1. CaGe$_6$N$_8$ in Imm2, No. 44: ML-r²SCAN max. coupling kt² 9.74 %
2. CoCrO4 in Cmcm: ML-r²SCAN+U and HSE06 sum of infrared (IR) band intensities 4274 km/mol
3. Sr2CrSbO6 in P21/c, at 300 K: ML-r²SCAN+U phonon thermal conductivity for a grain size of 100 nm 3.07 W/(m·K)
4. P-copper(I) tetrathiomolybdate, Sb$_{S}$: ML-r²SCAN+rVV10 with HSE06 band edges (remark: further charges may be stable) (0/-1) defect level below the bottom of the conduction band 0.54 eV
5. orthorhombic dicalcium stannide, at 300 K: ML-r²SCAN wavenumber below which vibrational modes carry 50% of the heat current 39.8 cm-1
6. tetragonal TiAl (001) on top of rutile RuO$_2$ (101): ML-r²SCAN+rVV10 work function of TiAl minus that of RuO$_2$ -0.67 eV
7. Ru$_5$V$_2$P in Pbam, No. 55: ML-r²SCAN spin polarisation P(E$_F$) 18 %
8. Nb$_4$SeC$_2$As in P$\bar{6}$m2, No. 187: ML-r²SCAN smallest intraband plasma frequency 4.07 eV
9. Ca2Mg3Al2 in C2/m: ML-r²SCAN DOS at E$_F$ 0.462 per eV per atom
10. CoBaF$_4$ in Cmc2$_1$, No. 36, neutral V$_{Ba}$, Ba-rich: ML-r²SCAN+U variation of the total magnetic moment 0.78 μ_B
11. Ac$_2$NI$_2$Br in Ibam, No. 72: ML-r²SCAN with spin–orbit coupling E$_g$ (r2SCAN+SOC) 2.79 eV
12. Ca₂Ir₉Bi in R-3m: ML-r²SCAN formation energy per atom including spin-orbit coupling -0.19 eV/atom